Estimates for ideal, clean interfaces

estimated r²SCAN+rVV10 run on Pt (001)/MoSi₂ (101) (molybdenum disilicide type) (remark: this method has passed no lab check, and failed one on pairs that react) finished: work of separation = 4.75 J/m²
estimated r²SCAN+rVV10 run on Mo₃Ge (100) on LaZn (110) finished: work of separation = 3.05 J/m²
estimated r²SCAN+rVV10 run on Pm-3m BaSnO3(100) on F-43m GaAs(100) finished: work of separation = 1.37 J/m²
estimated r²SCAN+rVV10 run on R-3c Zr3O(0001) on P63/mmc Ti3Al(0001) finished: work of separation = 4.07 J/m²
estimated r²SCAN+rVV10 run on I4/mmm Gd2BiO2(001) on P6/mmm CoSn(0001) finished: work of separation = 3.01 J/m²
estimated r²SCAN+rVV10 run on PdCoO₂ (011̄2) on KBiS₂ (101̄4) (remark: this method failed a lab check: work of separation) finished: work of separation = 0.78 J/m²
estimated r²SCAN+rVV10 run on BiFeO₃ (112̄0) on MgAl₂O₄ (110) finished: work of separation = 2.95 J/m²
estimated r²SCAN+rVV10 run on TaO₂ (100) on BaBr₂ (001) (remark: this method failed a lab check: work of separation) finished: work of separation = 0.59 J/m²
estimated r²SCAN+rVV10 run on Fm-3m Ca(100) on Pm-3m MgAu(110) finished: work of separation = 1.62 J/m²
estimated r²SCAN+rVV10 run on Pm-3m TmAu(110) on I-4 Ti3Ge(110) finished: work of separation = 2.5 J/m²
estimated r²SCAN+rVV10 run on Ir₃Ge₇ (100) on Ba₂PbO₄ (001) (remark: this method failed a lab check: work of separation) finished: work of separation = 1.72 J/m²
estimated r²SCAN+rVV10 run on SiC (100) (F4̄3m) on cubic ZrO₂ (111) finished: work of separation = 3.04 J/m²
estimated r²SCAN+rVV10 run on I4/mmm TaNi2(110) on P4/mbm Hf3Si2(111) finished: work of separation = 4.03 J/m²
estimated r²SCAN+rVV10 run on P63/mmc Pt2Si3(0001) on P4/nmm ThOS(001) (remark: this method failed a lab check: work of separation) finished: work of separation = 1.1 J/m²
estimated r²SCAN+rVV10 run on Ti₅Si₃ (0001) on TiRe (111) finished: work of separation = 5.81 J/m²
estimated r²SCAN+rVV10 run on Cu₃NbSe₄ (110) on Ge (110) finished: work of separation = 0.99 J/m²
estimated r²SCAN+rVV10 run on SrNiF₆ (112̄0) on NaNO₃ (112̄0) finished: work of separation = 0.75 J/m²
estimated r²SCAN+rVV10 run on P42/mnm TaO2(100) on Pm-3m FeRh(110) finished: work of separation = 1.44 J/m²
estimated r²SCAN+rVV10 run on PdHg (111) on InOF (101) (remark: this method failed a lab check: work of separation) finished: work of separation = 0.88 J/m²
estimated r²SCAN+rVV10 run on I4/mmm NbGa3(001) on Im-3m Nb(100) finished: work of separation = 3.54 J/m²
estimated r²SCAN+rVV10 run on Fm-3m CoSi2(111) on P63/mmc Mg(10-10) finished: work of separation = 2.05 J/m²
estimated r²SCAN+rVV10 run on CuSe₂ (010) on PtS (110) (remark: this method failed a lab check: work of separation) finished: work of separation = 1.16 J/m²
estimated r²SCAN+rVV10 run on InSe (0001) (P6₃/mmc) on KErS₂ (0001) finished: work of separation = 0.24 J/m²
estimated r²SCAN+rVV10 run on TaNi₂ (112) on LiI (110) (remark: this method failed a lab check: work of separation) finished: work of separation = 0.88 J/m²